Properties predicted by machine learning for real and hypothetical materials

Ag2CdSiS4 (space group Pmn21), Nd on Ag's site by an ML model of the study of a defect (r2SCAN, against HSE06's band edges) (remark: further charges may be stable) → defect's formation energy in mid-gap, under the growth that favours it 2.2 eV
RuFeY2C2 (space group P4_2/mcm) by ML-r2SCAN → phonon-limited resistivity at 300 K 38 μΩ cm
ScTaC (space group P42/mnm) by ML-r2SCAN+rVV10 → formation energy -0.6 eV per atom
In0.8125Ga0.1875As/In0.125Al0.8125Ga0.0625As0.625Sb0.375 heterostructure, (001) orientation, at the in-plane lattice constant of InP by ML-HSE06 with spin–orbit coupling (remark: this method failed a lab check) → electron barrier from the first layer into the second 1.1 eV
InCuNa2F8 (space group P-1), (10-2) face by ML-r2SCAN → ionization energy 8.5 eV
TaP2O7F (space group Cm) by ML-r2SCAN and HSE06 → electronic permittivity 2.8
Sr5Ge3O11 (space group P-1), O-site N (N_{O}), growth conditions most conducive to defect formation by ML-r2SCAN with HSE06 band edges (remark: further charges may be stable) → formation energy with Fermi level in mid gap 2.0 eV
ordered CdTe0.75Se0.25 (space group P-43m), Te self-interstitial (Te_{i}) by ML-HSE06 (remark: further charges may be stable) → transition level above valence band (+1/0) 0.3 eV
Hg2SnCd14TeSe17 (space group Amm2) by ML-r2SCAN+rVV10 → formation energy -0.6 eV per atom
OsRh2Si2 (space group Pnnm), (210) face by ML-r2SCAN → surface energy 2.1 J/m²
CuAl/SiGe(100) by ML-r2SCAN → interface energy 1.1 J/m²
HfFe2Be3 (space group P6/mmm) by ML-PBEsol → phonon-limited resistivity at 300 K 39 μΩ cm
W(100)/ML Bi2Se3 by ML-r2SCAN+rVV10 → unrelaxed work of separation 5.3 J/m²
monoclinic LuNbO4(110) on a rhombohedral LaSb5O12(10-14) substrate by ML-r2SCAN+rVV10 with HSE06 band edges → valence offset (film less substrate) 0.2 eV
Cr3Ni21Sn4Te6As2 (space group I4/mmm) by ML-r2SCAN → plasma frequency 2.7 eV
stephanite (Ag5SbS4) by ML-r2SCAN → formation energy -0.2 eV per atom